Surrogate-model predictions

{"compound": "4H-SiC", "space_group": "P63mc", "system": "Be on Si's site next to interstitial Na", "method": "surrogate HSE06", "remark": "shallow levels aren't counted", "(-1/0) defect level above the top of the valence band [eV]": 0.55}
{"compound": "monoclinic ZrO2", "space_group": "P21/c", "system": "Ti on Zr's site next to interstitial Li", "method": "ML-predicted HSE06", "remark": "shallow levels aren't counted", "(-1/0) defect level above the top of the valence band [eV]": 4.93}
{"compound": "zinc-blende indium(III) phosphide", "system": "pair made of Ga substituting for P and Mg substituting for In", "method": "ML-predicted HSE06", "remark": "shallow levels aren't counted", "(-2/-1) defect level above the top of the valence band [eV]": 1.29}
{"compound": "alpha-quartz SiO2", "space_group": "P3221", "system": "Sn on Si's site next to interstitial vanadium (V, which isn't a vacancy)", "method": "ML-estimated HSE06", "remark": "shallow levels aren't counted", "(+1/+2) defect level above the top of the valence band [eV]": 2.54}